Machine-learning estimates for known or invented materials (not first-principles results)

Zr on ZnO(10-10) / ML-r2SCAN / interfacial energy γ: -6.01 J m-2